Wherever a method is named below, the value is a machine-learned estimate of what it would give, not a calculation or measurement. Some random noise has been added.

ML-HSE06 hybrid DFT predicts the binding energy (positive means attraction) for neutral defects for an Au-for-Si substitution adjacent to a Cl-for-C substitution in zinc-blende CSi to be about 3.57 eV.
Applied to the Al$_{\mathrm{i}}$-Ag$_{\mathrm{i}}$ complex in rutile SnO$_{2}$ (P4$_{2}$/mnm, No. 136), ML-HSE06 hybrid DFT gives the binding energy (positive if they attract) (between neutral defects) as -0.08 eV.
The ML-HSE06 hybrid DFT value of the binding energy E_b (positive means attraction) for neutral pair from neutral constituents for a phosphorus dopant on an antimony site paired with a fluorine dopant on an antimony site in zinc-blende gallium antimonide (#216) is about 0.4 eV.
ML-HSE06 hybrid DFT predicts the E$_{b}$ (isolated defects minus complex) for neutral defects for the complex formed by a fluorine atom occupying an oxygen lattice site and the chlorine interstitial (F$_{\mathrm{O}}$–Cl$_{\mathrm{i}}$) in tetragonal germanium oxide to be 2.3 eV.
For the binding energy of the complex for neutral pair from neutral constituents (positive means attraction) of Bi on O's site next to Pd on Be's site in wurtzite BeO (P63mc), ML-HSE06 hybrid DFT yields about 7.47 eV.
Next is the (P_Zn + O_i) complex in cubic zinc selenide, where ML-HSE06 hybrid DFT puts the pair binding energy (energy released on pairing) for neutral pair from neutral constituents at 3.6 eV.
Next is Cr substituting for Mo and a single W adatom on neighbouring sites in single-layer MoSe$_2$, where ML-HSE06 hybrid DFT puts the defect-pair binding energy (all species neutral, positive for attraction) at about 1.2 eV.
Method: ML-HSE06 hybrid DFT; property: binding energy (positive if they attract) (between neutral defects); structure: sulfur in an interstitial position neighboring copper in an interstitial position ($\mathrm{S_{i}}$–$\mathrm{Cu_{i}}$) in ZnSe; value: about 1.9 eV.
Note on a vacant O site adjacent to a substitutional Au impurity at the Ti site in antiferrodistortive SrTiO3: binding energy (positive if they attract) (between neutral defects) with ML-HSE06 hybrid DFT is 4.5 eV.
In the ML-HSE06 hybrid DFT description of the nearest-neighbour configuration of the Cl-on-S substitution and the H-on-S substitution in single-layer WS$_2$, the neutral-state binding energy is 1.61 eV.
The complex binding energy for neutral pair from neutral constituents (energy cost of separating the pair) that ML-HSE06 hybrid DFT assigns to an O–Hf defect pair (O_i–Hf_i) in monoclinic hafnium dioxide (P2_1/c) is 5.3 eV.
[ML-HSE06 hybrid DFT] The binding energy (positive if they attract) (between neutral defects) for a nearest-neighbor Ni<sub>i</sub>–Cu<sub>i</sub> pair in rhombohedral LaAlO<sub>3</sub> (R-3c) is about 0.6 eV.
The ML-HSE06 hybrid DFT functional places the complex binding energy (positive means attraction) for neutral defects for Ru on Ga's site next to interstitial Ru in zinc-blende GaAs (F-43m) at 1.3 eV.
System: the (V_{O} + Au_{Ga}) complex in beta-Ga2O3; functional: ML-HSE06 hybrid DFT; Eb (positive = bound) for neutral pair from neutral constituents: 4.2 eV.
For the E_bind (neutral pair from neutral constituents, positive = bound) for the N_{O}–Te_{O} complex in bromellite (beryllia), the ML-HSE06 hybrid DFT value is 2.92 eV.
